Task: estimate the ML-DD-RSH-CAM result for N vacancy in WN2 (P63/mmc) (remark: further charges may be stable).
Answer: acceptor level (0/−) above E_v 0.83 eV

Task: estimate the ML-hybrid DFT (HSE06) result for antimony on the tellurium site (Sb_{Te}) in SnTe (Pnma) (remark: further charges may be stable).
Answer: acceptor level (0/−) above E_v 0.00 eV

Task: estimate the ML-r2SCAN+rVV10 with HSE06 band edges result for interstitial Ga in GaMo4Se8 (P1) (remark: further charges may be stable).
Answer: acceptor level (0/−) above E_v 1.17 eV

Q: What does ML-hybrid DFT (HSE06) give for a niobium antisite on the lithium site (Nb_{Li}) in NbLi7O6 (R3) (remark: further charges may be stable)?
A: The acceptor level (0/−) above E_v is 4.62 eV.

Q: What does ML-DD-RSH-CAM give for an oxygen antisite on the molybdenum site (O_{Mo}) in MoOS (R3m) (remark: further charges may be stable)?
A: The acceptor level (0/−) above E_v is 0.79 eV.

Task: estimate the ML-DD-RSH-CAM result for an oxygen vacancy (V_{O}) in RaSr3C4O12 (R32) (remark: further charges may be stable).
Answer: acceptor level (0/−) above E_v 7.85 eV

Q: What does ML-DD-RSH-CAM give for Ba on La's site in La3Mg2TaO9 (P21/c) (remark: further charges may be stable)?
A: The acceptor level (0/−) above E_v is 1.61 eV.

Q: What does ML-hybrid DFT (HSE06) give for N on In's site in LaIn7N8 (Cm) (remark: further charges may be stable)?
A: The acceptor level (0/−) above E_v is 1.48 eV.

Q: What does ML-r2SCAN+rVV10 with HSE06 band edges give for a germanium vacancy (V_{Ge}) in GeTe (Pnma) (remark: further charges may be stable)?
A: The acceptor level (0/−) above E_v is 0.03 eV.

Q: What does ML-DD-RSH-CAM give for Zr on Hf's site in CaHfO3 (Pnma) (remark: further charges may be stable)?
A: The acceptor level (0/−) above E_v is 6.95 eV.

Q: What does ML-hybrid DFT (HSE06) give for Be on B's site in Mg2B2O5 (P-1) (remark: further charges may be stable)?
A: The acceptor level (0/−) above E_v is 1.30 eV.

Q: What does ML-DD-RSH-CAM give for fluorine on the oxygen site (F_{O}) in DyI3O9 (P21/c) (remark: further charges may be stable; 4f levels left out)?
A: The acceptor level (0/−) above E_v is 3.97 eV.

Task: estimate the ML-hybrid DFT (HSE06) result for zinc on the gallium site (Zn_{Ga}) in Ga3O7P (R3m) (remark: further charges may be stable).
Answer: acceptor level (0/−) above E_v 1.19 eV

Task: estimate the ML-r2SCAN+rVV10 with HSE06 band edges result for nitrogen on the tellurium site (N_{Te}) in SiTe2 (Pna21) (remark: further charges may be stable).
Answer: acceptor level (0/−) above E_v 0.15 eV

Task: estimate the ML-hybrid DFT (HSE06) result for a fluorine vacancy (V_{F}) in Hf2CaF10 (C2/c) (remark: further charges may be stable).
Answer: acceptor level (0/−) above E_v 8.30 eV

Task: estimate the ML-r2SCAN with HSE06 band edges result for lithium on the calcium site (Li_{Ca}) in Al4CaS7 (Pmn21) (remark: further charges may be stable).
Answer: acceptor level (0/−) above E_v 1.20 eV